Surrogate-model predictions

crystal; functional; remark; work of separation [J/m²]
Pt3Sn(111) on ReB2(10−10); estimated r2SCAN+rVV10; this method has passed no lab check, and failed one on pairs that react; 4
Pm-3n Nb3Sn(110) on Fm-3m K2Se(110); estimated r2SCAN+rVV10; this method failed a lab check: work of separation; 1.3
hexagonal TaSi2(0001) grown on bcc Nb(100); estimated r2SCAN+rVV10; -; 4.4
tetragonal Ba3TiS5(001) grown on cubic MgAl2O4(100); estimated r2SCAN+rVV10; -; 1.9